{"formula": "RbGa5Se4", "sg": "P21", "xc": "ML-r2SCAN+rVV10", "predicted band gap Eg [eV]": 0.8}
{"formula": "amorphous B0.82Sr0.12Y0.06O1.44", "xc": "ML-r2SCAN+rVV10", "remark": "a learned potential made the glass", "formation energy per atom (E_form) [eV per atom]": -2.8}
{"formula": "YRhGa5", "sg": "#59", "xc": "ML-PBEsol + SOC", "electron-phonon resistivity at 300 K [uOhm cm]": 23}
{"formula": "ordered In0.5Ga0.5N", "sg": "#122", "case": "C replacing N (CN)", "xc": "ML-HSE", "remark": "further charges may be stable", "E(+1/0) - E_VBM [eV]": 0.3}
{"formula": "BeGaSiN3", "sg": "#9", "case": "neutral N vacancy defect (VN), nitrogen chemical potential at its upper limit", "xc": "ML-r²SCAN", "formation enthalpy [eV]": 5.0}
{"formula": "crystalline IrPt on amorphous SiO2", "xc": "ML-r²SCAN", "remark": "a learned potential made the glass", "W_sep (unrelaxed) [J m⁻²]": 0.5}
{"formula": "cubic CsPbBr3 (100) on top of cubic GaSb (100)", "xc": "ML-r2SCAN+rVV10 with HSE06 band edges", "valence-band offset (film minus the substrate) [eV]": -0.8}
{"formula": "ordered MnIn1.5Ga0.5O4", "sg": "#1", "xc": "ML-r2SCAN+U and HSE06", "high-frequency relative permittivity": 4.1}
{"formula": "Cd2ZnBeS4", "sg": "#82", "xc": "ML-r²SCAN", "high-frequency relative permittivity": 5.4}
{"formula": "C13H11CoNO6", "sg": "#2", "xc": "ML-HSE", "high-frequency relative permittivity": 3.0}
{"formula": "YSn3 deposited on SiGe (001)", "xc": "ML-r²SCAN", "interfacial energy per unit area (γ_int) [J m⁻²]": 0.4}
{"formula": "C9H6S2", "sg": "#2", "xc": "ML-r2SCAN+rVV10", "remark": "without LO-TO splitting", "highest optical phonon frequency at Γ [cm⁻¹]": 3095}
{"formula": "Fe4Pd7Pt(102) slab", "sg": "#2", "xc": "an ML model of the study of adsorption in HSE06 (starting from r2SCAN's structures)", "ΔE_ads(OH) at the HSE06 level [eV]": -0.3}
{"formula": "Ga0.8125In0.1875As/Al0.0625Ga0.9375As0.125P0.875 heterostructure grown on AlAs0.5P0.5(001)", "xc": "ML-HSE06 + SOC", "remark": "this method failed a lab check", "conduction-band offset (second layer minus the first layer) [eV]": 0.3}
{"formula": "film of crystalline Zr3Hf on amorphous SiO2", "xc": "ML-r²SCAN", "remark": "a learned potential made the glass; this method failed a lab check", "Φm,eff [eV]": 3.6}
{"formula": "ML α-In2Se3 (tetrahedral In down) contacted by IrTe2", "xc": "ML-r2SCAN+rVV10", "Wad (unrelaxed) [J m⁻²]": 0.3}
{"formula": "amorphous Ge65Co26Ti9 oxide", "xc": "ML-r2SCAN+rVV10", "remark": "a learned potential made the glass", "gravimetric density [g cm⁻³]": 4.0}
{"formula": "amorphous Si0.42Zr0.29La0.15Al0.14O1.855", "xc": "ML-r²SCAN", "remark": "a learned potential made the glass", "ε(0)": 12}
{"formula": "C32H26N2", "sg": "P-1", "xc": "ML-r2SCAN+rVV10", "shear modulus μ [GPa]": 4.9}
{"formula": "Ti4Si5Al", "sg": "P4/m", "case": "Al and Si on each other's sites, charge: 0", "xc": "ML-r²SCAN", "energy required to interchange two atoms on nearby lattice sites [eV]": 0.1}
{"formula": "monolayer WSSe (Se side down) on Y(0001)", "xc": "ML-r2SCAN+rVV10 with HSE06 band edges", "remark": "this method failed a lab check", "Schottky barrier height for electrons [eV]": 0.6}
{"formula": "Y (0001) deposited on IrSi (011) (MnP type)", "xc": "ML-r2SCAN+rVV10", "remark": "this method failed a lab check", "interfacial cleavage energy [J m⁻²]": 3.8}
{"formula": "Cs2BaSc9Zr6N18", "sg": "P-31m", "xc": "ML-r²SCAN", "formation enthalpy [eV per atom]": -1.8}
{"formula": "cubic SrTiO3 (110) covered by orthorhombic InS (010)", "xc": "ML-r2SCAN+rVV10", "remark": "this method failed a lab check", "work of separation (WoS) [J m⁻²]": 1.1}
{"formula": "ZnPt5Si", "sg": "#65", "xc": "ML-r²SCAN", "shear modulus μ [GPa]": 76}
{"formula": "Ge2MoO7", "sg": "Fd-3", "xc": "ML-r2SCAN+rVV10", "shear modulus μ [GPa]": 82}
{"formula": "Ca2TiSe4", "sg": "Pbam", "case": "(100) surface, from the bulk band edges", "xc": "ML-r²SCAN", "VBM depth below vacuum [eV]": 5.3}
{"formula": "orthorhombic CaBr2 (110) covered by tetragonal CsN3 (100)", "xc": "ML-r2SCAN+rVV10", "remark": "this method failed a lab check", "work of separation (WoS) [J m⁻²]": 0.4}
{"formula": "amorphous Si13Ga9Te39S39", "xc": "ML-r2SCAN+D3", "remark": "a learned potential made the glass", "formation energy per atom (ΔEf) [eV per atom]": -0.3}
{"formula": "Rh", "case": "isolated Mn impurity", "xc": "ML-r²SCAN", "dissolution energy from the elemental solute [eV]": -0.8}
{"formula": "t-HfO2 (100) on top of cubic MgAl2O4 (110)", "xc": "ML-r2SCAN+rVV10 with HSE06 band edges", "valence-band offset (film minus the substrate) [eV]": 0.3}
{"formula": "Zr5Al2", "sg": "Ibam", "case": "Zr migration by the interstitial mechanism, path: the easiest", "xc": "ML-r2SCAN on a learned potential's paths", "migration barrier [eV]": 0.3}